Machine-learning estimates, not calculations

| formula | theory | remark | W_sep [J m-2] |
|---|---|---|---|
| Rh(100) (Fm-3m)/NdPt2(110) (Fd-3m) interface | ML-r2SCAN+rVV10 | - | 3.92 |
| interface between Sc(0001) and N-ended Ta2N(−12−11) (ε-Fe2N type) | ML-r2SCAN+rVV10 | this method has passed no lab check, and failed one on pairs that react | 4.01 |
| Cu2CdGeTe4(110) (I-42m)/InP(110) (F-43m) interface | ML-r2SCAN+rVV10 | - | 0.87 |
| Ta(111) (Im-3m)/Tc(10-10) (P63/mmc) interface | ML-r2SCAN+rVV10 | - | 5.2 |
| TiTc(110) (Pm-3m)/Zr2Ni(101) (I4/mcm) interface | ML-r2SCAN+rVV10 | - | 4.34 |
| TiB(101) (Pnma)/Au(100) (Fm-3m) interface | ML-r2SCAN+rVV10 | - | 4.13 |
| V(111) (Im-3m)/FeRh(111) (Pm-3m) interface | ML-r2SCAN+rVV10 | - | 5.86 |
| TbMg(111) (Pm-3m)/LaZn(110) (Pm-3m) interface | ML-r2SCAN+rVV10 | - | 1.88 |
| ZrGe(010) (Pnma)/ScRh3(100) (Pm-3m) interface | ML-r2SCAN+rVV10 | - | 4.33 |
| Al3Sc(111) on Ta-ended TaN(0001) (tungsten carbide structure) | ML-r2SCAN+rVV10 | this method has passed no lab check, and failed one on pairs that react | 4.26 |
| BaSnO3(110) (Pm-3m)/Cu2SiS3(010) (Cc) interface | ML-r2SCAN+rVV10 | - | 1.78 |
| interface between CuAu(101) and MoB(110) (α-MoB type) | ML-r2SCAN+rVV10 | this method has passed no lab check, and failed one on pairs that react | 2.81 |
| Ge(110) (Fd-3m)/CdF2(110) (Fm-3m) interface | ML-r2SCAN+rVV10 | - | 1.36 |
| BeO(10-10) (P63mc)/Mg3Sb2(0001) (P-3m1) interface | ML-r2SCAN+rVV10 | - | 1.03 |
| Pd13Te3(100) (Fd-3m)/LaCd(100) (Pm-3m) interface | ML-r2SCAN+rVV10 | - | 3.76 |
| Pm-3m YAg(100) on P41212 SiO2(001) | ML-r2SCAN+rVV10 | this method failed a lab check: work of separation | 3.41 |
| ZrN(100) (Fm-3m)/PtIn2(111) (Fm-3m) interface | ML-r2SCAN+rVV10 | - | 1.43 |
| NdRhO3(100) (Pnma)/SrTiN2(001) (P4/nmm) interface | ML-r2SCAN+rVV10 | - | 1.57 |
| Co2Si(100) (Pnma)/Pb(100) (Fm-3m) interface | ML-r2SCAN+rVV10 | - | 2.71 |
| ZrIr3(100) (Pm-3m)/Ag(110) (Fm-3m) interface | ML-r2SCAN+rVV10 | - | 3.31 |
| LaGa2(0001) (P6/mmm)/Al2O3(0001) (R-3c) interface | ML-r2SCAN+rVV10 | this method failed a lab check: work of separation | 2.09 |
| Cr5B3(112) (I4/mcm)/SrZn2P2(10-11) (P-3m1) interface | ML-r2SCAN+rVV10 | this method failed a lab check: work of separation | 2.22 |
| P4/mmm FePt(001) on Fm-3m Al(111) | ML-r2SCAN+rVV10 | - | 4.63 |
| Pm-3m YbIn(100) on Fd-3m ScNi2(100) | ML-r2SCAN+rVV10 | - | 2.76 |